Estimated by a model fitted to DFT

[ML-predicted HSE06] beta-Ga2O3, nearest-neighbor pair of interstitial nitrogen and substitutional lithium on the gallium sublattice: complex binding energy with E_F at the host's own trapped hole's level = 1.81 eV
[surrogate HSE06] diamond cubic Si (Fd-3m), interstitial Co next to interstitial O (remark: shallow levels aren't counted): transition level for +1/0 relative to the VBM = 1.11 eV
[ML-predicted HSE06] wurtzite ZnO (P63mc), substitutional Zr on the Zn site adjacent to I on the O sublattice: binding energy (attraction positive) for I_O(+1) + Zr_Zn(+2) + 2 e⁻ → I_O–Zr_Zn(+1) = -0.87 eV
[surrogate HSE06] wurtzite GaN (P63mc), nearest-neighbor pair of a missing Ga atom and Si in place of one N atom (remark: shallow levels aren't counted): +5/+4 thermodynamic level (from VBM) = 0.03 eV